{"formula": "InAlAs (75% In)/GaAsP (68.75% P) heterojunction, pseudomorphic on GaAs(001)", "xc": "ML-HSE06 + SOC", "remark": "this method failed a lab check", "barrier height for electrons going from In₀.₇₅Al₀.₂₅As to GaAs₀.₃₁₂₅P₀.₆₈₇₅ [eV]": 0.42}
{"formula": "YZrPb", "sg": "F-43m", "case": "(111)-oriented surface", "xc": "an ML model of the study of adsorption in HSE06+D4 (starting from r2SCAN's structures)", "E_ads of CO (HSE06+D4) [eV]": -3.11}
{"formula": "ZnS0.625Te0.375/Si0.28125Ge0.71875 on Si(110)", "xc": "ML-HSE06 + SOC", "remark": "this method failed a lab check", "barrier height for electrons going from ZnS₀.₆₂₅Te₀.₃₇₅ to Si₀.₂₈₁₂₅Ge₀.₇₁₈₇₅ [eV]": -0.23}
{"formula": "Fm-3m SrF2(110) on P4/nmm AcOBr(001)", "xc": "ML-r2SCAN+rVV10 with HSE06 band edges", "barrier height for holes going from SrF₂ to AcOBr [eV]": -1.42}
{"formula": "hexagonal Y₅Ge₃(10-10) on top of cubic GaP(110)", "xc": "ML-r2SCAN+rVV10", "remark": "this method failed a lab check", "work of interfacial separation [J/m^2]": 2.16}
{"formula": "Ca₂PdSi₃", "sg": "P6/mmm", "xc": "ML-DFT-r2SCAN", "bulk modulus [GPa]": 76}
{"formula": "AgIn₃Sb₂Te₂", "sg": "Fdd2", "case": "(010)-oriented surface", "xc": "ML-RPBE", "hydrogen adsorption energy calculated with the RPBE functional [eV]": 0.58}
{"formula": "In₂SbTe₂", "sg": "Cm", "case": "300 K", "xc": "ML-DFT-r2SCAN", "lattice thermal conductivity without isotope scattering [W/m-K]": 2.06}
{"formula": "Zr2In3Ga2AgN4", "sg": "I-4", "case": "(001) surface", "xc": "ML-DFT (LDA)", "surface energy σ [J/m^2]": 0.58}
{"formula": "ScPd₂Au", "sg": "P4/mmm", "case": "Sc and Au on each other's sites, charge: 0", "xc": "ML-DFT-r2SCAN", "E_f (close antisite pair) [eV]": 2.12}
{"formula": "amorphous Sb70Al30 oxide", "xc": "ML-DFT-HSE06", "remark": "a learned potential made the glass", "estimated E_g including tail states [eV]": 3.68}
{"formula": "Sc₅IrZn₄", "sg": "P4/mmm", "xc": "ML-DFT-r2SCAN", "plasma energy [eV]": 3.99}